ML estimates for materials that may not exist (not simulated directly)

Formula & Symmetry & Case & Functional & Remark & Result \\
\hline
SrAs₂O₆ & #83 & (210) slab, from the bulk band edges & ML-HSE06 & - & VBM depth below vacuum 8.6 eV \\
NbMo & #227 & (111) slab & ML-r2SCAN & - & E_vac − EF 3.7 eV \\
Ni₃Ti & #65 & - & ML-r2SCAN & - & G 97 GPa \\
TaCO₄ & #88 & - & ML-r²SCAN+rVV10 & - & hole effective mass mh* 2.6 m_e \\
SrCu₂Se₂ & #139 & Cuᵢ & ML-DD-RSH-CAM & further charges may be stable & E(0/−) - E_VBM 2.0 eV \\
ZnBiSe₂ & #62 & (100) slab & ML-r²SCAN+rVV10 & - & VBM depth below vacuum 5.2 eV \\
amorphous Ca46Fe30Si24 oxynitride with 38% N & - & - & ML-r²SCAN with HSE06's shift & a learned potential made the glass; this method failed a lab check & predicted E_Tauc 3.6 eV \\
amorphous S₆₃As₂₀Si₁₇ & - & - & ML-r²SCAN+D3 & a learned potential made the glass & formation energy per atom -0.4 eV per atom \\